A machine-learned model estimated all of the following values to approximate the stated functional; they are not calculations or measurements. Some random noise has been added.

If surrogate HSE06 is used for the Nb-S pair (Nb_Cd–S_Te) in cubic cadmium(II) telluride, the resulting binding energy of the complex for neutral pair from neutral constituents (positive = bound) is 0.95 eV.
Modelling palladium at the tin position adjacent to gallium at the tin position in cassiterite (SnO2) with surrogate HSE06, one finds that the complex binding energy for neutral pair from neutral constituents (positive = bound) is 0.50 eV.
At the surrogate HSE06 level, the binding energy of the added interstitial for diamond-cubic Ge (Fd-3m, #227) containing one palladium atom in an interstitial position attached to the dopant-decorated vacancy Bi2V (remark: all defects neutral) is about 2.1 eV.
The entry for tin occupying one Si site at the interface between a-Al₂Ti₂O₇ and Si(100) (remark: an idealized interface; a learned potential made the glass) records the surrogate r2SCAN interfacial dopant segregation energy as about 0.2 eV.
For a vacancy with one S and one Be on neighbouring lattice sites in Si-I, the full dissociation energy (cost of separating the cluster into a vacancy and individual dopants, all neutral) at the surrogate HSE06 level of theory is 4.6 eV.
Modelling a complex of gold substituting for germanium and gold substituting for germanium (AuGe–AuGe) in zinc-blende SiGe (F-43m, long-range-ordered alloy) with surrogate HSE06, one finds that the binding energy of the complex (isolated defects minus complex) for neutral defects is 0.49 eV.
Based on surrogate HSE06, the pair binding energy (neutral defects, positive means attraction) for a Feᵢ-Clᵢ pair in Si is estimated at about 0.2 eV.
The segregation energy (final minus initial energy as the dopant leaves the semiconductor interior for the best interface site) obtained with surrogate r2SCAN for the Mg/Si(111) interface with substitutional aluminum (remark: an idealized interface) is -1.15 eV.
The relaxed film-substrate work of separation obtained with surrogate r2SCAN for the Rh(111)/Si-terminated La₂SiO₅(010) (X1 oxyorthosilicate type) junction incorporating chlorine at a coverage of 0.70 ML (remark: not checked against measurements) is about 0.4 J m-2.
Within the surrogate r2SCAN approximation, the segregation energy (minimum dopant energy over interface sites minus its energy within the semiconductor) for an interface between Ru and Ge(111) containing an interstitial sulfur atom (remark: an idealized interface) takes the value -2.3 eV.
In this work, the separation energy per unit area (after relaxation, impurity kept on the side that minimizes the energy) for an interface holding oxygen at 0.57 monolayer coverage between Pt(111) and O-terminated PtCoO₂(0001) (delafossite type) (remark: not checked against measurements) at the surrogate r2SCAN level is 0.2 J m-2.
The surrogate HSE06 prediction for the total association energy (energy released when the vacancy and all dopants come together, all species neutral) of a vacancy with one Se and two B on neighbouring lattice sites in diamond cubic Si (Fd-3m) is 4.3 eV.
The value we adopt for the surrogate r2SCAN relaxed work of separation (impurity left on the energetically preferred surface) of PtCoO₂(01-12) (delafossite type) coated with Pd(001), with magnesium at 4.3 atoms per nm² at the boundary (remark: not checked against measurements) is 1.66 J m-2.
The entry for Bi(0001) on ThO₂(111) (fluorite type) with 5.8e14 nitrogen atoms per square centimetre where the two meet (remark: this method failed a lab check: a work of adhesion's change between two substrates) records the surrogate r²SCAN+rVV10 relaxed work of separation (cost per unit area of detaching the film, with the impurity on the more favourable face) as 0.3 J m-2.
Going by surrogate HSE06, the complex binding energy (neutral defects, positive if bound) for a defect pair of a substitutional tellurium dopant and interstitial silver in elemental silicon should be about 0.07 eV.
Within the surrogate r2SCAN approximation, the segregation energy (negative when the best interface site is more stable than a site inside the semiconductor) for an interface between CaGe and Si(100) containing a single niobium interstitial (remark: an idealized interface) takes the value -0.9 eV.
Checked the surrogate HSE06 pairing energy (isolated neutral defects minus neutral pair, positive if bound) for an extra chromium atom on the monolayer and a single fluorine atom replacing Se on neighbouring sites in MoSe₂ monolayer and got 1.4 eV.
